{"formula": "Ca₂ZnO₂Cl₂", "sg": "I4/mmm", "xc": "ML-r2SCAN+rVV10", "mh* [mₑ]": 0.74}
{"formula": "NiP on a GaP(001) substrate", "xc": "ML-DFT (r2SCAN)", "areal energy density of the interface [J m-2]": 1.22}
{"formula": "InₓGa₁₋ₓAs (x = 0.875)/GaAs₁₋ₓSbₓ (x = 0.4375) interface, pseudomorphic on In₀.₆₂₅Ga₀.₃₇₅P(110)", "xc": "ML-HSE06+SOC", "remark": "this method failed a lab check", "Ec(GaAs₀.₅₆₂₅Sb₀.₄₃₇₅) - Ec(In₀.₈₇₅Ga₀.₁₂₅As) [eV]": 0.62}
{"formula": "Fr₂RuBr₆", "sg": "Fm3̄m", "case": "substitutional rhodium on the ruthenium site, in the growth regime where the defect forms most readily", "xc": "ML-r2SCAN+rVV10 with HSE06 band edges", "remark": "further charges may be stable", "defect formation energy E^f for a mid-gap Fermi level [eV]": 0.48}
{"formula": "BaCaSiO₄", "sg": "Pnma", "xc": "ML-DFT (r2SCAN)", "mh* [mₑ]": 3.00}
{"formula": "Ba₆Sr₃P₄N₂", "sg": "P2₁/c", "xc": "ML-HSE06 with spin-orbit coupling where it matters, over all directions", "electron effective mass m* [mₑ]": 0.52}
{"formula": "Ca₃Sr₅F₁₆ (411) surface", "sg": "P2/c", "xc": "ML-r2SCAN+rVV10", "IP [eV]": 7.94}
{"formula": "hexagonal Mo₂GaC(0001)/cubic NaCl(100) interface", "xc": "ML-r2SCAN+rVV10 with HSE06 band edges", "remark": "this method failed a lab check", "Schottky barrier Φn [eV]": 1.56}
{"formula": "Ti₂AuSi", "sg": "P4/nmm", "xc": "ML-DFT-LDA", "shear modulus [GPa]": 55}
{"formula": "NaYF₄ (sodium yttrium tetrafluoride)", "sg": "I4₁/a", "xc": "ML-DFT (r2SCAN)", "r2SCAN-BTE orientationally averaged lattice thermal conductivity at 300 K in the isotopically pure limit [W/m-K]": 2.43}
{"formula": "C₂₀H₂₀S₂", "sg": "P1̄", "xc": "ML-r2SCAN+rVV10", "electron effective mass m* [mₑ]": 3.7}
{"formula": "Tl₆SeS₂I₁₈", "sg": "C2/m", "xc": "ML-r2SCAN+rVV10", "ΔEf [eV per atom]": -0.30}